crystal	symmetry	system	theory	surface energy [J/m²]
TcFe₃Ti₁₂Ca₄	Cmmm, #65	(010) surface plane	ML-DFT-r2SCAN	0.81
Ir₆Ge₂B	Amm2, #38	(131) surface plane	ML-DFT-r2SCAN	1.84
Fe₄CaBa₃O₈	Cmcm, #63	(130) surface plane	ML-r2SCAN+U	0.78
Ga₃AlNa₄Cs₄Sb₄O₂₀	P-1, #2	(10-2) surface plane	ML-DFT-r2SCAN	0.66
Ga₂BaGeTe₅	Cccm, #66	(011) surface plane	ML-DFT-r2SCAN	0.21
Ti2PuO4	I41/amd	(101) surface	ML-DFT-r2SCAN	1.28
ZnLi₂Ge	F-43m, #216	(221) surface plane	ML-DFT-r2SCAN	0.76
Al₅Cu₅Sr₂	Pmmm, #47	(011) surface plane	ML-DFT-PBEsol	1.15